Machine-learning estimates, not calculations

P42/mnm MgF2(100) on Pm-3m Rb3AuO(110) by ML-estimated r2SCAN+rVV10 => ideal work of separation (W_sep) 0.3 J m-2